Surrogate-model predictions

Compound & Space group & Case & Theory & Remark & Result \\
\hline
β-Ga2O3 & - & C occupying one Ga site adjacent to a single Ta atom replacing Ga & ML-estimated HSE06 & shallow levels aren't counted & ε(+2/+1) measured down from the conduction band edge 0.83 eV \\
2H-WSe2 & P63/mmc & Cd_W-N_Se pair & estimated HSE06 & shallow levels aren't counted & distance of the -1/-2 level below the conduction band 0.71 eV \\
α-Al2O3 & - & nearest-neighbour configuration of an interstitial Fe atom and Si occupying one Al site & estimated HSE06 & shallow levels aren't counted & CBM-referenced depth of ε(+2/+1) 3.67 eV \\
quartz-type GeO2 & - & cadmium substituting for germanium next to magnesium at a germanium site & surrogate HSE06 & shallow levels aren't counted & energy of the +1/0 transition below the conduction band bottom 4.71 eV \\
hexagonal La2O3 & - & interstitial cobalt beside a Sr_La substitution & ML-HSE06 & shallow levels aren't counted & charge transition level (+2/+1) below the conduction band minimum 3.71 eV \\
beta-Si3N4 & - & nearest-neighbor pair of titanium at a silicon site and sulfur in place of one nitrogen atom & ML-estimated HSE06 & shallow levels aren't counted & -2/-3 level below the conduction band minimum 0.05 eV \\